Estimated by a model fitted to DFT

Crystal	System	Functional	Remark	Result
SiC	Sn on interstitial sites with charge 0, 3C	ML-estimated r2SCAN	-	diffusion barrier 2.28 eV
rhombohedral LaAlO3	+3 state of interstitial Ga atoms	surrogate r2SCAN	-	energy barrier for diffusion (excluding formation) 0.9 eV
cubic ZnSe	Cl on the Se site next to a Zr atom occupying a Zn site	ML-HSE06	-	binding energy with the Fermi level at the valence band's top -0.82 eV
monoclinic ZrO2	nearest-neighbor pair of a Cu_i interstitial and S in place of one O atom	ML-predicted HSE06	-	binding energy for S_O(+6) + Cu_i(+2) → S_O–Cu_i(+8) -1.81 eV
α-Al2O3	complex of B in place of one Al atom and W on the Al site	ML-HSE06	shallow levels aren't counted	transition level below conduction band (+1/0) 2.87 eV
anatase TiO2	nearest-neighbour pair of an extra K atom between lattice sites and Ga occupying one Ti site	surrogate HSE06	-	binding energy (positive if they attract) (Ga_Ti(-1) + K_i(+1) → Ga_Ti–K_i(0)) 0.29 eV
β-Si3N4	nearest-neighbour configuration of the N interstitial and B substituting for Si	ML-HSE06	shallow levels aren't counted	transition level above valence band (-1/-2) 3.42 eV
zinc-blende CdTe	Ag_Cd-Al_Cd pair	estimated HSE06	-	binding energy of the pair in charge state 0 0.34 eV
diamond-cubic Ge	K_i interstitial beside F substituting for Ge	estimated HSE06	-	binding energy (positive if they attract) (between neutral defects) 1.5 eV
hexagonal La2O3	Re occupying one La site in the first coordination shell of substitutional Ca on the La site	ML-predicted HSE06	-	stabilization energy of the pair in Ca_La(-1) + Re_La(+1) → Ca_La–Re_La(0) 0.27 eV
wurtzite AlN	vacancy of Al next to interstitial Mn	estimated HSE06	shallow levels aren't counted	transition level above valence band (+1/0) 1.91 eV
zinc-blende GaAs	phosphorus at an arsenic site beside iron in place of one gallium atom	ML-HSE06	-	binding energy (positive if they attract) (Fe_Ga(0) + P_As(0) → Fe_Ga–P_As(0)) 0.13 eV